Output of a DFT surrogate (not first-principles results):

We ran ML-DFT (r2SCAN) on Ca<sub>4</sub>N<sub>2</sub>S (space group Pnma, #62) and found that its m<sub>h</sub>* is 2.0 mₑ.
We ran ML-r2SCAN+rVV10 on K<sub>7</sub>NaPb<sub>4</sub>Cl<sub>16</sub> (space group Cm, #8) and found that its m<sub>h</sub>* is 1.4 mₑ.
We ran ML-DFT (r2SCAN) on TeO<sub>3</sub> (space group Pna2<sub>1</sub>, #33) and found that its m<sub>h</sub>* is 5 mₑ.
When BaIn<sub>2</sub>GeS<sub>6</sub> (space group P-1, #2) is calculated with ML-DFT (r2SCAN), the m<sub>h</sub>* is 1.7 mₑ.
We ran ML-r2SCAN+U on VAsO<sub>4</sub> (space group I4<sub>1</sub>md, #109) and found that its m<sub>h</sub>* is 4 mₑ.
When Sr<sub>3</sub>SbAs (space group Pmmn, #59) is calculated with ML-r2SCAN+rVV10, the m<sub>h</sub>* is 0.7 mₑ.
We ran ML-r2SCAN+U on Sr<sub>2</sub>VWO<sub>6</sub> (space group C2/m, #12) and found that its m<sub>h</sub>* is 2.0 mₑ.
We ran ML-DFT (r2SCAN) on KNa3GeNb2TeO12 (space group R3) and found that its m<sub>h</sub>* is 9 mₑ.
When BiNbO<sub>4</sub> (space group C2, #5) is calculated with ML-DFT (r2SCAN), the m<sub>h</sub>* is 1.7 mₑ.
When ZnNiTiO<sub>4</sub> (space group P4<sub>1</sub>22, #91) is calculated with ML-r2SCAN+U, the m<sub>h</sub>* is 4 mₑ.
We ran ML-r2SCAN+rVV10 on K6VIr3Cl12O2F7 (space group C2/m) and found that its m<sub>h</sub>* is 5 mₑ.
We ran ML-r2SCAN+U on SrGdMnFeO<sub>6</sub> (space group R-3m, #166) and found that its m<sub>h</sub>* is 1.3 mₑ.
We ran ML-r2SCAN+rVV10 on ZrHSBr (space group P-1, #2) and found that its m<sub>h</sub>* is 1.2 mₑ.
We ran ML-DFT (r2SCAN) on CsGe<sub>2</sub>GaS<sub>4</sub> (space group I-42m, #121) and found that its m<sub>h</sub>* is 1.2 mₑ.
When Zn<sub>4</sub>YTa<sub>3</sub>O<sub>12</sub> (space group Immm, #71) is calculated with ML-r2SCAN+U, the m<sub>h</sub>* is 1.9 mₑ.
We ran ML-DFT (r2SCAN) on Li2KIrO6 (space group Fm-3m) and found that its m<sub>h</sub>* is 3 mₑ.